# Surrogate-model predictions for known or invented materials (not first-principles results)

[ML-r2SCAN+rVV10 and r2SCAN] Tl₃AsS₃ (R3m, #160): largest thickness coupling k2 = 6.5 %
[ML-DFT (r2SCAN)] β-silver aluminum oxide: largest thickness coupling k2 = 2.4 %
[ML-DFT (r2SCAN)] K₂Sr₂C₃O₉ (R3, #146): largest thickness coupling k2 = 3.0 %
[ML-r2SCAN+rVV10 and r2SCAN] CdLi₂I₄ (I4̄2m, #121): largest thickness coupling k2 = 2.0 %
[ML-DFT (r2SCAN)] Cs₃B₆H₁₂S₄Br (P6₃mc, #186): largest thickness coupling k2 = 0.8 %
[ML-r2SCAN+rVV10 and r2SCAN] Tl₃AsO₃ (R3m, #160): largest thickness coupling k2 = 3.4 %
[ML-DFT (r2SCAN)] ordered CaZn₀.₂₅Hg₁.₇₅Se₃ (Cc, #9): largest thickness coupling k2 = 1.9 %
[ML-DFT (r2SCAN)] Mg5Cd3SnGeSb12P4 (I-4): largest thickness coupling k2 = 0.1 %
[ML-r2SCAN+rVV10 and r2SCAN] ordered In₀.₂Al₀.₈Sb (Imm2, #44): largest thickness coupling k2 = 0.1 %
[ML-DFT (r2SCAN)] MnSrBaF₆ (Aea2, #41): largest thickness coupling k2 = 1.2 %
[ML-r2SCAN+rVV10 and r2SCAN] Bi₂Te₂Se (Cc, #9): largest thickness coupling k2 = 2.3 %
[ML-DFT (r2SCAN)] BiAgPtS3 (P1): largest thickness coupling k2 = 9.3 %
[ML-r2SCAN+rVV10 and r2SCAN] Ga₂ZnSe₃S (P1, #1): largest thickness coupling k2 = 0.2 %
[ML-r2SCAN+rVV10 and r2SCAN] Bi₃SbS₆ (Cm, #8): largest thickness coupling k2 = 6.5 %
[ML-DFT (r2SCAN)] WBeMg₂N₄ (I4̄2m, #121): largest thickness coupling k2 = 0.8 %
[ML-r2SCAN+rVV10 and r2SCAN] ZrCr₂GeSe₆ (Fdd2, #43): largest thickness coupling k2 = 0.6 %
[ML-DFT (r2SCAN)] Be₃Si₆O₉N₄ (P3, #143): largest thickness coupling k2 = 0.2 %
[ML-r2SCAN+U and HSE06] Sr3Ca3Y4HfWO18 (C2): largest thickness coupling k2 = 0.4 %
[ML-DFT (r2SCAN)] arsenic nitride (F4̄3m, #216): largest thickness coupling k2 = 0.9 %
[ML-r2SCAN+rVV10 and r2SCAN] AgAl3P2Te2 (P-4m2): largest thickness coupling k2 = 0.1 %
[ML-DFT (r2SCAN)] Li2Sb3As3O16 (P63): largest thickness coupling k2 = 0.2 %
[ML-r2SCAN+rVV10 and r2SCAN] ordered Mg₀.₄Hg₀.₂Zn₀.₄Te (I4̄m2, #119): largest thickness coupling k2 = 0.2 %
[ML-DFT (r2SCAN)] ordered Mg₀.₅Zn₀.₅Al₀.₅In₀.₅As₄ (F222, #22): largest thickness coupling k2 = 0.1 %
[ML-DFT (r2SCAN)] AlPt₂Nb₂Sb (I4̄2d, #122): largest thickness coupling k2 = 0.1 %